* Mn3AsPo2 (I4/mmm, #139): ML-r2SCAN+rVV10 shear elastic modulus 15 GPa
* K2Ba4Ge7Sb2O24 (P-1, #2): ML-r²SCAN shear elastic modulus 32 GPa
* Tl5Si12As10 (R-3m, #166): ML-r2SCAN+rVV10 shear elastic modulus 23 GPa
* Sr7BeCu10Sn28 (Cmcm, #63): ML-r²SCAN shear elastic modulus 27 GPa